Calculated results with some random noise added

approximate HSE06 run on bixbyite In2O3, complex of Ga in place of one In atom and a vacant In site (remark: Ga_In–v_In(+2) can rearrange into a lower defect; the host may rearrange around Ga_In–v_In(+2); the host may rearrange around Ga_In–v_In(+1)) finished: depth of the +2/+1 level below the CBM = 2.26 eV
approximate HSE06 run on CuAu-I ordered InGaAs2, one Be atom in place of a host Ga atom adjacent to a vacancy on the Ga sublattice, an ordered alloy (remark: Be_Ga–v_Ga(-1) can rearrange into a lower defect; Be_Ga–v_Ga can rearrange into a lower defect) finished: depth of the -1/-2 level below the CBM = 0.44 eV
approximate HSE06 run on rutile GeO2, complex of As at a Ge site and N in place of one O atom (remark: As_Ge–N_O(+4) has rearranged away from the named sites; As_Ge–N_O(+4) may not be converged) finished: depth of the +4/+1 level below the CBM = 3.38 eV
approximate HSE06 run on HfZrO4 [Pc], complex of a single Mg atom replacing Hf and Y on the Hf sublattice at nearest-neighbour separation, an ordered alloy (remark: Mg_Hf–Y_Hf can rearrange into a lower defect) finished: distance of the 0/-1 level below the conduction band = 4.05 eV